Estimates, from a fitted model

Columns: ML-estimated volume modulus [GPa]; ML-estimated linear thermal expansion coefficient [10⁻⁶/K]
Ca$_{0.9}$Sr$_{0.1}$CO$_{3}$ = 71, 19.6
Tb$_{0.03}$Yb$_{0.97}$H$_{2}$ = 49.7, 20.1
H$_{5}$CuC$_{6}$O = 14.2, 24.8
Ca$_{0.02}$Sr$_{0.98}$CeO$_{3}$ = 112, 9.2
PrPdIn$_{5}$ = 69, 16.7
ErOs4P12 = 196, 6.7
Cu$_{3}$Pb = 98, 20.1
SrBa2(BO3)2 [I-42m] = 72, 12.6